Output of a DFT surrogate (not simulated directly).

| Formula | Space group | Case | Theory | Remark | Result |
|---|---|---|---|---|---|
| amorphous Hf87Y8Si5 oxynitride with 50% N | - | - | ML-DFT (r2SCAN) | a learned potential made the glass | static relative permittivity 23.7 |
| YTiTaO6 | Pna21 | - | ML-DFT (r2SCAN) | - | electron band mass 3.3 m0 |
| K2MgSn2S6 | C2/m | - | ML-r2SCAN+rVV10 | - | effective mass of holes 1.20 m0 |
| Ag2CdSnSe3S | Cm, No. 8 | - | ML-r2SCAN+rVV10 | - | estimated bandgap energy 0.27 eV |
| BiMn2ScO6 | P-43m, No. 215 | - | ML-r2SCAN+U | - | estimated bandgap energy 0.17 eV |
| SrHfO3/AgTa0.25Nb0.75O3 heterostructure (substrate: Y0.5Bi0.5Ga0.25Lu0.75O3(001)) | - | - | an ML model of a dielectric-dependent hybrid + spin-orbit coupling | this method failed a lab check | electron barrier from SrHfO3 into AgTa0.25Nb0.75O3 -2.87 eV |
| In6TeS17 | Pm, No. 6 | carriers: holes | ML-HSE06 with spin-orbit coupling where it matters, averaged at 300 K, over all directions | - | direction-averaged hole mass from HSE06 1.33 m0 |
| In0.375Ga0.625As/InAs heterostructure (substrate: GaAs(001)) | - | - | ML-HSE06 + spin-orbit coupling | this method failed a lab check | hole barrier from In0.375Ga0.625As into InAs -0.19 eV |
| Al0.8125Ga0.1875As0.6875P0.3125/In0.1875Ga0.8125As0.75Sb0.25 heterostructure (substrate: Ge(110)) | - | - | ML-HSE06 + spin-orbit coupling | this method failed a lab check | hole barrier from Al0.8125Ga0.1875As0.6875P0.3125 into In0.1875Ga0.8125As0.75Sb0.25 -1.09 eV |
| amorphous GeAsSbSe (atomic ratio Ge:As:Sb:Se = 28:17:26:29) | - | - | ML-r2SCAN with HSE06's shift | a learned potential made the glass; this method failed a lab check | estimated band gap energy by the Tauc method 0.52 eV |
| cubic antiperovskite Ca3PN | - | - | ML-HSE06, on the structure from r2SCANh | - | optical dielectric constant ε∞ calculated with HSE06 6.94 |
| amorphous AsSbTeS (atomic ratio As:Sb:Te:S = 20:7:51:22) | - | - | ML-hybrid DFT (HSE06) | a learned potential made the glass | estimated Eg excluding tail states 1.46 eV |
| Sc5Te3Se2O15F5 | P21/c, No. 14 | (100) slab, from the bulk band edges | ML-DFT (r2SCAN) | - | ionisation energy 7.27 eV |
| film of V5Si3 on InGaP2(001) | - | - | ML-r2SCAN with HSE06 band edges | this method failed a lab check | Ec − EF at the interface 0.79 eV |
| NiO2 | P-3m1, No. 164 | Sb_O center | an ML model of the study of a defect (r2SCAN+rVV10, against HSE06's band edges) | further charges may be stable | mid-gap defect formation energy in the most favourable chemical-potential limit 6.71 eV |
| NdTa7O19 | P-6c2, No. 188 | - | ML-DFT (r2SCAN) | - | static k value 38.0 |